Estimated by a model fitted to DFT

crystal  theory  remark  work of separation [J m⁻²]
P63/mmc Sr(10-10) on Pnma AlO2H(100)  surrogate r2SCAN+rVV10  this method failed a lab check: work of separation  0.59
tetragonal Pd4S(001) grown on cubic ThN(100)  surrogate r2SCAN+rVV10  -  3.92
orthorhombic NbB(010) grown on cubic LaMg(100)  surrogate r2SCAN+rVV10  -  2.72
monoclinic Al2O3(100) grown on orthorhombic Rb2Se3(010)  surrogate r2SCAN+rVV10  -  0.42